Neural-network predictions:

With ML-DFT-r2SCAN, we obtain for the Al host with Li solute at T = 900 K an intergranular segregation free energy of -0.2 eV.
With ML-r²SCAN+rVV10, we obtain for MgHf3N4 (magnesium hafnium nitride) [I4/mmm] a B_0 of 260 GPa.